Approximate values from a learned model for real and hypothetical materials:

monoclinic CuHfO3 [P2_1/c], at a temperature of 300 K by ML-r2SCAN+U+rVV10 -> isotopically pure lattice thermal conductivity 7.5 W/(m K)
Sr2BaWO6 [P21/c], at 300 K by ML-r2SCAN meta-GGA -> isotopically pure lattice thermal conductivity 1.44 W/(m K)
hexagonal Sc3CoGaSe7 [P6_3], at a temperature of 300 K by ML-r2SCAN meta-GGA -> isotopically pure lattice thermal conductivity 1.34 W/(m K)
triclinic BiCrBPTe6 [P1], temperature: 300 by ML-r2SCAN+rVV10 -> mean lattice thermal conductivity with one isotope of each element at 300 K by the Boltzmann equation in r2SCAN 2.00 W/(m K)
orthorhombic CdAg4Hg3Sb4Te12 [Pbca], temperature: 300 by ML-r2SCAN meta-GGA -> mean lattice thermal conductivity with one isotope of each element at 300 K by the Boltzmann equation in r2SCAN 0.33 W/(m K)
orthorhombic K2MnS2 [Ibam] by ML-r2SCAN+rVV10 -> mean lattice thermal conductivity with one isotope of each element at 300 K by the Boltzmann equation in r2SCAN 1.87 W/(m K)
rhombohedral CsCaH3 [R-3m], at a temperature of 300 K by ML-r2SCAN meta-GGA -> isotopically pure lattice thermal conductivity 3.5 W/(m K)
CaScAl3CoNO7 [P1], temperature: 300 by ML-r2SCAN meta-GGA -> mean lattice thermal conductivity with one isotope of each element at 300 K by the Boltzmann equation in r2SCAN 8.5 W/(m K)
monoclinic Ag2ZnSiTeSe3 [Cm] by ML-r2SCAN meta-GGA -> mean lattice thermal conductivity with one isotope of each element at 300 K by the Boltzmann equation in r2SCAN 0.71 W/(m K)
monoclinic InNbS4 [P2/c] by ML-r2SCAN meta-GGA -> mean lattice thermal conductivity with one isotope of each element at 300 K by the Boltzmann equation in r2SCAN 2.83 W/(m K)
monoclinic CrTiVSe4 [Cm], at a temperature of 300 K by ML-r2SCAN meta-GGA -> isotopically pure lattice thermal conductivity 6.6 W/(m K)
tetragonal GaGe2As [I-42d] by ML-r2SCAN+rVV10 -> mean lattice thermal conductivity with one isotope of each element at 300 K by the Boltzmann equation in r2SCAN 31.3 W/(m K)